Surrogate-model predictions for real and hypothetical materials (not simulated directly).

ML-r2SCAN+rVV10 run on LaCa2Sb2 [#164] finished: shear modulus = 21.2 GPa
ML-r2SCAN run on Pd2Zr3Hf [#99] finished: shear modulus = 52 GPa
ML-r2SCAN run on Al10Pd2La [#63] finished: shear modulus = 51 GPa
ML-r2SCAN run on Gd2Mn6Zn2Si5Ni3 [#44] finished: shear modulus = 74 GPa